Surrogate-model predictions

Calculations on the iron–tungsten complex (Fe$_\text{Hf}$–W$_\text{Hf}$) in m-hafnium dioxide with ML-hybrid DFT (HSE06) yield a pair binding energy (positive = bound) for Fe$_\text{Hf}$′′ + W$_\text{Hf}$′ -> (Fe$_\text{Hf}$–W$_\text{Hf}$)′′′ of -0.36 eV.
With surrogate hybrid DFT (HSE06), we obtain for the beryllium–beryllium complex (Be$_\text{C}$–Be$_\text{C}$) in cubic diamond (carbon) a pair binding energy (positive = bound) for Be$_\text{C}^{×}$ + Be$_\text{C}^{•}$ -> (Be$_\text{C}$–Be$_\text{C}$)$^{•}$ of 4.34 eV.
Calculations on the antimony–yttrium complex (Sb$_\text{Ga}$–Y$_\text{Zn}$) in monoclinic indium gallium zinc oxide [No. 10] (an ordered alloy) with ML-hybrid DFT (HSE06) yield a pair binding energy (positive = bound) for Sb$_\text{Ga}^{••}$ + Y$_\text{Zn}^{•}$ -> (Sb$_\text{Ga}$–Y$_\text{Zn}$)$^{•••}$ of -0.56 eV.
With surrogate hybrid DFT (HSE06), we obtain for the magnesium–strontium complex (Mg$_\text{Si}$–Sr$_\text{Si}$) in α-quartz silicon dioxide [No. 154] a pair binding energy (positive = bound) for Mg$_\text{Si}$′′ + Sr$_\text{Si}$′′ -> (Mg$_\text{Si}$–Sr$_\text{Si}$)′′′′ of -2.19 eV.
With ML-predicted hybrid DFT (HSE06), we obtain for the silver–zinc complex (Ag$_\text{Hf}$–Zn$_\text{Hf}$) in monoclinic hafnium zirconate [No. 7] (an ordered alloy) a pair binding energy (positive = bound) for Ag$_\text{Hf}^{•}$ + Zn$_\text{Hf}^{•}$ -> (Ag$_\text{Hf}$–Zn$_\text{Hf}$)$^{••}$ of 0.68 eV.
Calculations on S on C's site next to Sb on Si's site in 3C-SiC [F-43m] with ML-hybrid DFT (HSE06) yield a pair binding energy (positive = bound) for n-type limit, E$_{F}$ = E$_{c}$ of -0.48 eV.
Calculations on the nickel–titanium complex (Ni$_\text{Al}$–Ti$_\text{Al}$) in sapphire (aluminium oxide) with estimated hybrid DFT (HSE06) yield a pair binding energy (positive = bound) for Ni$_\text{Al}$′ + Ti$_\text{Al}^{•}$ -> (Ni$_\text{Al}$–Ti$_\text{Al}$)$^{×}$ of 0.7 eV.
Calculations on the fluorine–oxygen complex (F$_\text{O}$–O$_\text{i}$) in monoclinic zirconium oxide with ML-hybrid DFT (HSE06) yield a pair binding energy (positive = bound) for F$_\text{O}^{•}$ + O$_\text{i}^{•}$ -> (F$_\text{O}$–O$_\text{i}$)$^{••}$ of -0.15 eV.